Machine-learning estimates for real and hypothetical materials.

compound, space group, functional, result
SrNiSi, I4_1md, ML-r2SCAN meta-GGA, ε2 at 0.75 eV excluding the intraband (Drude) term 41.3
Sr6Ca4Si5, C2/m, ML-r2SCAN meta-GGA, ΘD from the first moment of the phonon DOS 275 K
AgTiPtGe2, P4/nmm, ML-r2SCAN meta-GGA, bulk modulus B 123 GPa
Mg3Ni13SbPd, Amm2, ML-r2SCAN meta-GGA, ε2 at 0.5 eV excluding the intraband (Drude) term 104
Ti4Cr2Ga3Sn3, R-3m, ML-r2SCAN meta-GGA, elastic stiffness constant C11 175 GPa
Ca5As4, Cmce, ML-r2SCAN+rVV10, estimated change in band gap per unit volumetric strain 1.79 eV
Sr2WO5, P2_1/c, ML-r2SCAN meta-GGA, A^U 0.51
B2AsO5, Cmcm, ML-r2SCAN meta-GGA, effective electron mass in the c direction 2.70 m_0
Cs6Ce3CuF21, P-1, ML-r2SCAN shifted to the HSE06 gap, lowest photon energy with direct absorption coefficient α_dir ≥ 10 μm⁻¹ 4.94 eV
Li13P4N10Cl3, Fm-3m, ML-r2SCAN + spin-orbit coupling, α (VB spin splitting) 0.0000 eV Å
PmTeCl, P-1, ML-r2SCAN shifted to the HSE06 gap + spin-orbit coupling, n∞ 2.63
Cs2SrTa2O7, P1, ML-r2SCAN+rVV10, estimated direct band gap 2.94 eV
Ca12La3Y3FeAg15, P4mm, ML-r2SCAN meta-GGA, ε2 at 3 eV excluding the intraband (Drude) term 5.08
SrMn2AuS2, P-1, ML-r2SCAN meta-GGA, net spin moment 0.000 Bohr magnetons per atom
InGaSb2(100) [zincblende (110)]/orthorhombic ZrS2(110) interface, -, ML-r2SCAN+rVV10, minimum interfacial distance 2.53 Å
PbGa2O4, Cccm, ML-r2SCAN meta-GGA, electron polaron stabilization energy 137 meV